Surrogate-model predictions

We ran ML-predicted r2SCAN+rVV10 on B₂₇-TiB (001) with a β′-NbRu (101) overlayer and found that its work of separation (WoS) is 4.65 J/m2. We ran ML-predicted r2SCAN+rVV10 on rock-salt NiO (100) with a cubic MgAl₂O₄ (100) overlayer and found that its work of separation (WoS) is 1.3 J/m2. We ran ML-predicted r2SCAN+rVV10 on α-Th (100) with an orthorhombic Cu₃Ge (001) overlayer and found that its work of separation (WoS) is 2.86 J/m2. We ran ML-predicted r2SCAN+rVV10 on cubic Cu₃Au (110) with an antifluorite Ir₂P (100) overlayer and found that its work of separation (WoS) is 3.7 J/m2. When cubic MgSe (100) with a hexagonal PtSn (101̄1) overlayer is calculated with ML-predicted r2SCAN+rVV10 (remark: this method failed a lab check: work of separation), the work of separation (WoS) is 1 J/m2. We ran ML-predicted r2SCAN+rVV10 on tetragonal Ni₃P (110) with a cubic PmPo (100) overlayer and found that its work of separation (WoS) is 1.81 J/m2. We ran ML-predicted r2SCAN+rVV10 on orthorhombic YFeO₃ (110) with a hexagonal Cd (101̄0) overlayer (remark: this method failed a lab check: work of separation) and found that its work of separation (WoS) is 1.03 J/m2. We ran ML-predicted r2SCAN+rVV10 on orthorhombic CsPbBr₃ (010) with a D03 Fe₃Si (110) overlayer (remark: this method failed a lab check: work of separation) and found that its work of separation (WoS) is 0.92 J/m2. When P63/mmc MnSb(10-11) on P21/m ZrTe3(001) is calculated with ML-predicted r2SCAN+rVV10, the work of separation (WoS) is 0.93 J/m2. When P6/mmm LaCu2(10-11) on P63/mmc Zr(0001) is calculated with ML-predicted r2SCAN+rVV10, the work of separation (WoS) is 2.73 J/m2. When cubic BaF₂ (111) with a fcc Pt (111) overlayer is calculated with ML-predicted r2SCAN+rVV10 (remark: this method failed a lab check: work of separation), the work of separation (WoS) is 0.65 J/m2. We ran ML-predicted r2SCAN+rVV10 on orthorhombic BaPd (111) with a hexagonal Ru (101̄1) overlayer and found that its work of separation (WoS) is 2.7 J/m2.